Surrogate-model predictions

* wurtzite ZnO, Ag on Zn's site next to Cu on Zn's site: ML-predicted HSE06 binding energy at E_F = the conduction band's bottom 0.19 eV
* 4H-SiC (P63mc), nearest-neighbor pair of Li on the Si site and As in place of one C atom: ML-predicted HSE06 binding energy (positive if they attract) (Fermi level at mid-gap) 1.82 eV